| Compound | Functional | Remark | ΔE_c (In₀.₂₅Al₀.₇₅As relative to In₀.₁₂₅Ga₀.₈₇₅As) [eV] |
|---|---|---|---|
| In0.125Ga0.875As/In0.25Al0.75As on GaAs(110) | ML-HSE06 with spin–orbit coupling | this method failed a lab check | 0.21 |